{"compound": "ScS(100) (Fm-3m)/W(100) (Im-3m)", "method": "ML-r2SCAN+rVV10", "remark": "this method failed a lab check", "ideal work of separation (W_sep) [J m-2]": 2.8}
{"compound": "ZrTe(10-11) (P-6m2)/TiN(100) (Fm-3m), fit 2", "method": "ML-r2SCAN+rVV10", "remark": "this method failed a lab check", "ideal work of separation (W_sep) [J m-2]": 1.8}
{"compound": "Hf2N2S(01-11) (P-3m1)/Cu6Sn5(001) (C2/c), fit 4", "method": "ML-r2SCAN+rVV10", "remark": "this method failed a lab check", "ideal work of separation (W_sep) [J m-2]": 1.1}
{"compound": "P4/nmm TmOI(001) on P212121 GeF2(101)", "method": "ML-r2SCAN+rVV10", "remark": "this method failed a lab check", "ideal work of separation (W_sep) [J m-2]": 0.2}
{"compound": "SrZnF4(001) (I41/a)/La2O3(0001) (P-3m1)", "method": "ML-r2SCAN+rVV10", "remark": "this method failed a lab check", "ideal work of separation (W_sep) [J m-2]": 1.2}
{"compound": "Fm-3m HfN(100) on P63/mmc Ho(0001)", "method": "ML-r2SCAN+rVV10", "remark": "this method failed a lab check", "ideal work of separation (W_sep) [J m-2]": 2.6}
{"compound": "VN(100) (Fm-3m)/La2SiO5(10-1) (P21/c), fit 2", "method": "ML-r2SCAN+rVV10", "remark": "this method failed a lab check", "ideal work of separation (W_sep) [J m-2]": 0.9}
{"compound": "MgGeP2(100) (I-42d)/HfO2(110) (Fm-3m)", "method": "ML-r2SCAN+rVV10", "remark": "this method failed a lab check", "ideal work of separation (W_sep) [J m-2]": 1.3}
{"compound": "AlTi4N3(0001) (P63/mmc)/CdCN2(01-12) (R-3m)", "method": "ML-r2SCAN+rVV10", "remark": "this method failed a lab check", "ideal work of separation (W_sep) [J m-2]": 3.2}
{"compound": "Sr2Ta2O7(010) (Cmcm)/KDyS2(0001) (R-3m)", "method": "ML-r2SCAN+rVV10", "remark": "this method failed a lab check", "ideal work of separation (W_sep) [J m-2]": 0.5}
{"compound": "TaSb2(001) (C2/m)/Y3AlO6(110) (Cmc21)", "method": "ML-r2SCAN+rVV10", "remark": "this method failed a lab check", "ideal work of separation (W_sep) [J m-2]": 1.5}
{"compound": "Mg2Ge(110) (Fm-3m)/BeO(11-20) (P63mc)", "method": "ML-r2SCAN+rVV10", "remark": "this method failed a lab check", "ideal work of separation (W_sep) [J m-2]": 0.5}
{"compound": "MgTiO3(0001) (R-3)/CaIn4O7(20-1) (C2/c)", "method": "ML-r2SCAN+rVV10", "remark": "this method failed a lab check", "ideal work of separation (W_sep) [J m-2]": 1.7}
{"compound": "Fm-3m Li2S(110) on P-43m Cu3NbS4(110)", "method": "ML-r2SCAN+rVV10", "remark": "this method failed a lab check", "ideal work of separation (W_sep) [J m-2]": 0.9}
{"compound": "Pm-3m TaIr3(100) on F-43m ZnS(110), fit 2", "method": "ML-r2SCAN+rVV10", "remark": "this method failed a lab check", "ideal work of separation (W_sep) [J m-2]": 2.6}
{"compound": "Nb2GaC(0001) (P63/mmc)/Ge(110) (Fd-3m), fit 4", "method": "ML-r2SCAN+rVV10", "remark": "this method failed a lab check", "ideal work of separation (W_sep) [J m-2]": 3.6}